Predictions of a model fitted to DFT for known or invented materials.

We ran ML-HSE06 on the Mg$_3$Al$_2$Se$_6$(11$\bar{2}$3) surface (R3) (from the bulk band edges) and found that its ionisation energy is 6.58 eV. We ran ML-HSE06 on the Li$_2$PbI$_4$(10$\bar{1}$) surface (C2/m) (from the bulk band edges) and found that its ionisation energy is 6.39 eV. We ran ML-r²SCAN on the (10-1) surface of Ca3TiCd3RuO10 (P21/c) (from the bulk band edges) and found that its ionisation energy is 4.07 eV. We ran ML-r²SCAN on the CaAl$_2$Sn$_2$O$_8$(10$\bar{1}$1) surface (P$\bar{3}$) (from the bulk band edges) and found that its ionisation energy is 7.83 eV. We ran ML-HSE06 on the barium hydroxybromide(101) surface (Pnma) (from the bulk band edges) and found that its ionisation energy is 6.98 eV. When the (112) surface of Ba3Ca3Mg2Te4S4 (P4/mmm) (from the bulk band edges) is calculated with ML-HSE06, the ionisation energy is 4.54 eV. We ran ML-HSE06 on the (011) surface of ZnGeSbP (I212121) (from the bulk band edges) and found that its ionisation energy is 4.48 eV. When the Ac$_2$MgVO$_6$(105) surface (I4/mmm) (from the bulk band edges) is calculated with ML-HSE06, the ionisation energy is 5.62 eV.